amorphous Ge28Sb29Te26Se17 was studied in ML-r2SCAN+rVV10 (remark: a learned potential made the glass), where its formation energy per atom (E_form) equals 0.02 eV/atom.

a (0001)-oriented Al2 B6 In1 surface in P6/mmm, hexagonal was studied in ML-r2SCAN+rVV10, where its surface energy σ equals 0.78 J/m².

Cl4 Fe6 O8 Sr1 in Cm, monoclinic was studied in ML-DFT-r2SCAN, where its modulus of elasticity in shear equals 21.2 GPa.

Within ML-DFT-r2SCAN, EuPdCu4 in Cmcm is found to have a bulk modulus B of 103 GPa.

Lu2CuGe4O12 in P-1 was studied in ML-r2SCAN and HSE06, where its static dielectric constant ε0 equals 8.2.

a BaHf/a-HfSiO4 gate stack was studied in ML-DFT-r2SCAN (remark: a learned potential made the glass), where its unrelaxed W_sep equals 2.35 J/m².

Within ML-DFT-r2SCAN, Al1 Ir1 O3 in P6_3/mmc, hexagonal is found to have a high-frequency dielectric constant of 5.77.

Within ML-DFT-r2SCAN, Ca1 Ga2 Li2 Mg4 N6 in P-1, triclinic is found to have an E_form of -0.79 eV/atom.